Source of all values: a machine-learned model estimating the named method's output, not calculations or measurements. Some random noise has been added.

[estimated r2SCAN] The segregation energy (dopant energy at the best interface site minus that inside the semiconductor) for amorphous In0.9P0.1O1.6 on Si(001) with Sc at an interstitial site at the interface (remark: an idealized interface; a learned potential made the glass) is -6.1 eV.
We consider Ga occupying one Si site placed at the La3In-on-Si(001) interface (remark: an idealized interface), for which the estimated r2SCAN segregation energy (best interface site versus semiconductor bulk, negative values favour pile-up) is -1.54 eV.
The interfacial work of separation for Na(110) on TaN(001) (rock salt structure) with B impurities at 7.8e14 cm⁻² trapped beneath the film (remark: not checked against measurements), according to estimated r2SCAN, is 1.4 J/m².
We report the estimated r2SCAN+rVV10 relaxed work of separation (impurity left on the energetically preferred surface) for a film of Cu(111) on rock salt-type LiF(110) with 7.2e14 F atoms per square centimetre at the interface (remark: this method failed a lab check: a work of adhesion's change between two substrates) as about 0.7 J/m2.
Estimated HSE06 predicts the binding energy (drop in energy from two distant neutral defects to one neutral pair) for a vacancy on the Si sublattice as a nearest neighbour of one Zr atom in an interstitial position in Si (Fd-3m) to be 2.9 eV.
The work of separation (relaxed separated slabs minus the joined interface, per unit area, with the impurity on its preferred side) that estimated r2SCAN assigns to BaWO4(001) (scheelite structure) coated with Cd(0001), with 8.7 atoms/nm² of Al at the boundary (remark: not checked against measurements) is about 0.43 J/m2.
For an extra S atom between lattice sites paired with the Ta_La substitutional defect at nearest-neighbour distance in LaAlO3, the binding energy (separated minus paired, all defects neutral) expected from estimated HSE06 is 6.9 eV.
The estimated r2SCAN+rVV10 data give the relaxed interfacial work of separation for W(110) deposited over H at an areal density of 8.2 nm^-2 on B-ended CuAl2-type Mo2B(001) (remark: this method has passed no lab check, and failed one on pairs that react) as about 4.1 J/m2.
For one Cr atom in an interstitial position bound to a vacancy decorated with four Te on adjacent substitutional sites in germanium (remark: all defects neutral), the estimated HSE06 interstitial-to-cluster binding energy is 0.90 eV.
Property: pair binding energy (energy of the isolated neutral defects minus that of the neutral pair); system: the nearest-neighbour configuration of the Mn_i defect and a single Sb atom replacing Ge in SiGe; estimated HSE06 value: 0.44 eV.
Density functional theory with estimated r2SCAN puts the work of separation (relaxed, with the impurity staying on whichever surface gives the lower energy) for the Ag(111)/N-ended Ta2N(11-21) (ε-Fe2N structure) interface after the addition of 8.8 H atoms per square nanometre (remark: not checked against measurements) at 0.9 J/m².
For the complex binding energy (sum of the two neutral formation energies minus that of the neutral pair) of Ge on the Ga sublattice as a nearest neighbour of Mn at an interstitial site in In0.5Ga0.5As, with In and Ga in alternate (001) planes (the real alloy is mostly random), estimated HSE06 yields about 0.3 eV.
Within the estimated r2SCAN approximation, the best-site segregation energy for interstitial Ru at the junction of Be and Si(110) (remark: an idealized interface) takes the value -2.3 eV.
This section concerns Ge (Fd-3m) containing a single Ti interstitial attached to the dopant-decorated vacancy Se2V (remark: all defects neutral), whose interstitial-to-cluster binding energy in estimated HSE06 is about 1.90 eV.
For the relaxed work of separation for Os(0001) on B-ended aluminium diboride-type TiB2(0001) with 7.2 atoms of F per square nanometre between them (remark: this method has passed no lab check, and failed one on pairs that react), the estimated r2SCAN+rVV10 value is about 1.1 J/m2.
For Si (Fd-3m) containing Ti at an interstitial site attached to a dopant-vacancy complex of composition Bi4V, estimated HSE06 gives the incremental binding energy (separate cluster and interstitial minus the combined complex, all neutral) as 0.98 eV.
With the estimated HSE06 functional, the binding energy (separated minus paired, all defects neutral) for the Sc_i defect directly beside a single S interstitial in SrTiO3 works out to 3.1 eV.
If you need the pairwise binding energy for a complex of Pd occupying one Si site and La on the Si sublattice at nearest-neighbour separation in SiGe, ordered as zinc blende (the real alloy is random) (remark: all defects neutral), estimated HSE06 gives about 1.47 eV.
